ZrIr3 on AlSb(001) by ML-r²SCAN -> areal energy density of the interface 0.6 J m⁻²
Pt2Si on β-Ga2O3(010) by ML-r²SCAN -> areal energy density of the interface 1.1 J m⁻²
Nb3Ge/BP(110) interface by ML-r²SCAN -> areal energy density of the interface 1.1 J m⁻²
Zr3Si2/AlSb(110) interface by ML-r²SCAN -> areal energy density of the interface 0.9 J m⁻²
TiPdGe/Si(111) interface, with interfacial B by ML-r²SCAN -> areal energy density of the interface 0.6 J m⁻²
YGe on InGaAs2(001) by ML-r²SCAN -> areal energy density of the interface -0.5 J m⁻²
V3Pt/ZnSe(001) interface by ML-r²SCAN -> areal energy density of the interface 1.2 J m⁻²
Fe/β-Ga2O3(010) interface by ML-r²SCAN -> areal energy density of the interface 3.8 J m⁻²
YB12/Si(111) interface by ML-r²SCAN -> areal energy density of the interface 1.4 J m⁻²
NbH2 on ZnO(0001) by ML-r²SCAN -> areal energy density of the interface -1.7 J m⁻²
MgAu on AlN(000-1) by ML-r²SCAN -> areal energy density of the interface 1.7 J m⁻²
Ni2B/α-Ga2O3(11-20) interface by ML-r²SCAN -> areal energy density of the interface 1.3 J m⁻²